Cl1 F4 K1 [I4/mcm], vanadium at the K position | ML-HSE06 (remark: further charges may be stable) | trap level Et − Ev (0/−1) 5.05 eV
BaMo3O10 [P21/c], V on Mo's site | ML-DD-RSH-CAM (remark: further charges may be stable) | trap level Et − Ev (0/−1) 2.49 eV
Co1 Cu1 S1 Se1 [Cc], Va_S defect | ML-HSE06 (remark: further charges may be stable) | trap level Et − Ev (0/−1) 0.91 eV
Ba1 Ca1 F10 Sc2 [I4/mmm], Ca_F defect | ML-r²SCAN with HSE06 band edges (remark: further charges may be stable) | trap level Et − Ev (0/−1) 7.80 eV
B1 Ba1 Cu1 F1 O3 [P-6], Fe_Cu defect | ML-HSE06 (remark: further charges may be stable) | trap level Et − Ev (0/−1) 3.79 eV
IrSbTe [P213], N on Te's site | ML-r²SCAN with HSE06 band edges (remark: further charges may be stable) | trap level Et − Ev (0/−1) 0.67 eV
K2MgH4 [I4/mmm], Hf on Mg's site | ML-r²SCAN with HSE06 band edges (remark: further charges may be stable) | trap level Et − Ev (0/−1) 4.53 eV
F5 Hf1 Rb1 [Cmce], Hf_F defect | ML-DD-RSH-CAM (remark: further charges may be stable) | trap level Et − Ev (0/−1) 9.04 eV
C1 S1 Se1 [Cmmm], N_Se defect | ML-HSE06 (remark: further charges may be stable) | trap level Et − Ev (0/−1) 0.87 eV
Hf3 N2 O3 [Cm], Al_Hf defect | ML-r²SCAN with HSE06 band edges (remark: further charges may be stable) | trap level Et − Ev (0/−1) 0.47 eV
Li5 Nb1 O5 [C2/m], W_Nb defect | ML-r²SCAN with HSE06 band edges (remark: further charges may be stable) | trap level Et − Ev (0/−1) 4.40 eV
Mg1 S3 Zn2 [Imm2], Li_Mg defect | ML-DD-RSH-CAM (remark: further charges may be stable) | trap level Et − Ev (0/−1) 0.88 eV
Ag1 P2 Sc1 Se6 [P-31c], N_Se defect | ML-r²SCAN+rVV10 with HSE06 band edges (remark: further charges may be stable) | trap level Et − Ev (0/−1) 0.35 eV
ordered GaSb0.125As0.875 [F-43m], Mg_Ga defect | ML-DD-RSH-CAM (remark: further charges may be stable) | trap level Et − Ev (0/−1) 0.01 eV
Ge1 P1 Rb3 S7 [P-1], F_S defect | ML-r²SCAN+rVV10 with HSE06 band edges (remark: further charges may be stable) | trap level Et − Ev (0/−1) 1.86 eV
Sr2ZnN2 [I4/mmm], Sr on Zn's site | ML-DD-RSH-CAM (remark: further charges may be stable) | trap level Et − Ev (0/−1) 1.94 eV
AgPH2S4 [P1], interstitial Ag | ML-r²SCAN with HSE06 band edges (remark: further charges may be stable) | trap level Et − Ev (0/−1) 2.44 eV
Ag1 Bi3 O10 P2 [P1], Se_O defect | ML-HSE06 (remark: further charges may be stable) | trap level Et − Ev (0/−1) 2.61 eV
BiSb3Te6 [R-3m], N on Te's site | ML-r²SCAN+rVV10 with HSE06 band edges (remark: further charges may be stable) | trap level Et − Ev (0/−1) 0.00 eV
Cd1 F4 Ra1 [Cmc21], Va_F defect | ML-r²SCAN+rVV10 with HSE06 band edges (remark: further charges may be stable) | trap level Et − Ev (0/−1) 4.94 eV
MgAl2O4 [Pnma], Li on Mg's site | ML-DD-RSH-CAM (remark: further charges may be stable) | trap level Et − Ev (0/−1) 1.91 eV
Ga2 K1 Te3 Tl1 [C2/m], K_Te defect | ML-r²SCAN+rVV10 with HSE06 band edges (remark: further charges may be stable) | trap level Et − Ev (0/−1) 0.69 eV
Se2 Si1 [I-42d], Se_Si defect | ML-DD-RSH-CAM (remark: further charges may be stable) | trap level Et − Ev (0/−1) 2.20 eV
Ba2 Nb2 O7 [Cmc21], H_i defect | ML-DD-RSH-CAM (remark: further charges may be stable) | trap level Et − Ev (0/−1) 4.97 eV